1. CsRb$_{3}$Y$_{3}$AuS$_{6}$ [No. 166]: ML-r²SCAN+rVV10 electron band mass 0.6 m0
2. TaPd3 on β-Ga2O3(-201): ML-r²SCAN with HSE06 band edges (remark: this method failed a lab check) φ$_{Bn}$ 0.2 eV
3. KNbO$_{3}$–BiGaO$_{3}$ heterointerface, coherently strained to (001)-oriented LaLuO$_{3}$: an ML model of a dielectric-dependent hybrid with spin–orbit coupling (remark: this method failed a lab check) valence band offset ΔE$_{v}$ (positive if lower in the second layer) -0.4 eV
4. amorphous Si–Te–O (27 at.% Si, 6.3 at.% Te and 66.7 at.% O): ML-r²SCAN+rVV10 (remark: a learned potential made the glass) elastic modulus (E) 59 GPa
5. amorphous Si55Y33Ca12 oxide: ML-r²SCAN with HSE06's shift (remark: a learned potential made the glass; this method failed a lab check) predicted Tauc bandgap E$_{g}$ 6.4 eV
6. Co solute in Ru at 800 K: ML-r2SCAN free energy of grain boundary segregation -0.3 eV
7. CrLi$_{9}$In$_{2}$ intermetallic [No. 123], neutral missing lithium atom (VLi), Li-rich limit: ML-r2SCAN ΔE$_{f}$ 0.6 eV
8. single-layer PtS$_{2}$ on a TaS$_{2}$ electrode: ML-r²SCAN+rVV10 with HSE06 band edges (remark: this method failed a lab check) φ$_{Bn}$ 1.7 eV